Machine-learning estimates, not calculations

cubic SrMg(110)/orthorhombic YGe(010) junction
functional: surrogate r²SCAN+rVV10
ideal work of separation: 1.51 J/m²

hexagonal Tc(10-10)/hexagonal Pr(0001) junction
functional: surrogate r²SCAN+rVV10
ideal work of separation: 3.46 J/m²

trigonal SrZn2P2(0001)/cubic SrS(100) junction
functional: surrogate r²SCAN+rVV10
ideal work of separation: 0.61 J/m²

C49 ZrSi2(010)/tetragonal InGaP2(100) [zincblende (110)] junction
functional: surrogate r²SCAN+rVV10
remark: this method failed a lab check: work of separation
ideal work of separation: 1.98 J/m²